Within ML-r²SCAN+rVV10, Sb(0001) on NbN(110) (rock salt structure) (remark: this method failed a lab check) is found to have a work of interfacial separation per unit area of 1.40 J m⁻². Pt(111) on Si-ended Mo3Si(110) (A15 structure) was studied in ML-r²SCAN+rVV10 (remark: this method failed a lab check), where its work of interfacial separation per unit area equals 4.34 J m⁻². Within ML-r²SCAN+rVV10, Rh (001) on a BaO (110) substrate (remark: this method failed a lab check) is found to have a work of interfacial separation per unit area of 1.63 J m⁻². Pt(001) on ZrC(001) (rock salt structure) was studied in ML-r²SCAN+rVV10 (remark: this method failed a lab check), where its work of interfacial separation per unit area equals 3.69 J m⁻². TiN(001) on CaZrO3(001) (orthorhombic perovskite structure) was studied in ML-r²SCAN+rVV10 (remark: this method failed a lab check), where its work of interfacial separation per unit area equals 1.39 J m⁻². Within ML-r²SCAN+rVV10, Cu3Au (111) on a SrF2 (110) substrate (remark: this method failed a lab check) is found to have a work of interfacial separation per unit area of 0.46 J m⁻². Within ML-r²SCAN+rVV10, Ta (110) on a TiSi (001) substrate (remark: this method failed a lab check) is found to have a work of interfacial separation per unit area of 4.01 J m⁻². Within ML-r²SCAN+rVV10, Pd (111) on a N-terminated Ta2N (−12−11) substrate (remark: this method failed a lab check) is found to have a work of interfacial separation per unit area of 3.90 J m⁻².